Estimated by a model fitted to DFT

| compound | symmetry | case | functional | result |
|---|---|---|---|---|
| baddeleyite-type HfO2 | - | Na-on-Hf substitution with Mg on the Hf sublattice as its nearest neighbour | estimated HSE06 | binding energy (positive if they attract) (Fermi level at mid-gap) -1.1 eV |
| molybdenite (MoS2) | P63/mmc | one Se atom in place of a host S atom immediately neighbouring Zr at a site normally held by Mo | surrogate HSE06 | Fermi-level-dependent binding energy at mid-gap -0.06 eV |
| wurtzite AlN | P63mc | interstitial Cl next to interstitial H | ML-predicted HSE06 | binding energy of the 0 complex 1.77 eV |
| sphalerite-type CdTe | - | sodium substituting for cadmium next to a Sn_Cd substitution | ML-predicted HSE06 | binding energy with the Fermi level at the valence band's top 0.62 eV |
| cubic Sc2O3 | - | O monovacancy immediately neighbouring substitutional Ca on the Sc site | surrogate HSE06 | charge-neutral pair binding energy 4.04 eV |
| wurtzite ZnO | P63mc | C on the Zn site paired with a Si atom occupying an O site | ML-HSE06 | binding energy of the complex formed via C_Zn(0) + Si_O(0) → C_Zn–Si_O(0) 2.44 eV |
| HfZrO4 | Pc | F_i defect adjacent to the P_Zr substitutional defect, an ordered alloy | surrogate HSE06 | complex binding energy, P_Zr(+1) + F_i(0) → P_Zr–F_i(+1) 0.58 eV |
| bixbyite In2O3 | Ia-3 | As on In's site next to N on O's site | ML-HSE06 | complex binding energy for total charge +6 -1.61 eV |
| InGaZnO4 | P2/m | Hf_In substitution beside substitutional Be on the In sublattice, an ordered alloy | ML-HSE06 | binding energy (positive if they attract) (Be_In(-1) + Hf_In(+1) → Be_In–Hf_In(0)) 0.5 eV |
| germanium | - | O atom at an interstitial site beside W at a Ge site | estimated HSE06 | binding energy with the Fermi level at mid-gap 0.32 eV |
| cubic BN | - | interstitial Be atom adjacent to the K_B substitutional defect | surrogate HSE06 | complex binding energy, K_B(0) + Be_i(+2) → K_B–Be_i(+2) 2.22 eV |
| bixbyite Y2O3 | - | Mg in place of one Y atom next to Na in place of one Y atom | surrogate HSE06 | fixed-charge binding energy (q = -1) 1.01 eV |
| α-Al2O3 | - | interstitial F beside an In atom occupying an Al site | surrogate HSE06 | association energy for In_Al(0) + F_i(+1) → In_Al–F_i(+1) 0.27 eV |
| wurtzite GaN | - | nearest-neighbor pair of Ca at a Ga site and substitutional C on the Ga sublattice | ML-estimated HSE06 | binding energy of the pair in charge state 0 1.17 eV |
| rutile SnO2 | P42/mnm | Mg_Sn substitution paired with interstitial H | estimated HSE06 | binding energy of the pair in charge state 0 1.06 eV |
| cubic BAs | F-43m | F on As's site next to Te on As's site | ML-estimated HSE06 | neutral binding energy 1.54 eV |
| baddeleyite (ZrO2) | - | molybdenum in place of one zirconium atom next to a N_O substitution | estimated HSE06 | binding energy of the -1 complex 0.19 eV |
| zinc-blende InP | F-43m | complex of an extra Be atom between lattice sites and the Sn-on-In substitution at nearest-neighbour separation | ML-predicted HSE06 | fixed-charge binding energy (q = +1) 0.3 eV |
| rutile TiO2 | - | nearest-neighbour configuration of a single Ti vacancy and Sn substituting for Ti | ML-HSE06 | defect-pair binding energy for Sn_Ti(0) + v_Ti(0) → Sn_Ti–v_Ti(0) 0.03 eV |
| zinc-blende SiGe | - | Sb_Si-H_i complex, an ordered alloy | ML-predicted HSE06 | binding energy of the 0 complex 0.55 eV |
| 3C-SiC | - | Pd_C substitutional defect directly beside a single Al atom replacing Si | surrogate HSE06 | energy gain upon Al_Si(-1) + Pd_C(+2) → Al_Si–Pd_C(+1) 1.62 eV |
| In0.5Ga0.5As, with In and Ga in alternate (001) planes (the real alloy is mostly random) | - | B on Ga's site next to Cd on In's site | estimated HSE06 | neutral binding energy 0.02 eV |
| hexagonal La2O3 | - | carbon atom at an interstitial site next to a Cl_i interstitial | surrogate HSE06 | binding energy at E_F = the conduction band's bottom 0.32 eV |
| zinc-blende ZnTe | - | arsenic on the zinc site paired with interstitial chlorine | surrogate HSE06 | binding energy (positive if they attract) (between neutral defects) 1.31 eV |